Properties predicted by machine learning for possibly hypothetical materials (not simulated directly):

CoRhAg2 (#123) was studied in ML-r²SCAN, where its bulk modulus under hydrostatic loading equals 141 GPa.

Within ML-HSE, Sr8CuH14C14N6O8 (C2/c) is found to have an electronic polarizability of 50.0 Å³ per formula unit.

Within ML-r²SCAN, Lu3MnGaFe7Ge6 (#74) is found to have a C44 of 61.9 GPa.

SnP2Se4S4 (#17) was studied in ML-r2SCAN+rVV10, where its bulk modulus under hydrostatic loading equals 12 GPa.

BaNbO2P (P4mm) was studied in ML-r²SCAN, where its atomization energy per atom equals 5.90 eV per atom.

Within ML-r²SCAN, KCu2Au3 (#47) is found to have an opaque-surface solar absorptance α_sol of 37.0 %.

PbScInAl (#99) was studied in ML-r²SCAN, where its lowest of the three principal unscreened plasma energies equals 4.69 eV.

Cr2ZrGe4O12 (P4/nbm) was studied in ML-r2SCAN+U, where its vib. free energy (200 K) equals 66.8 meV atom⁻¹.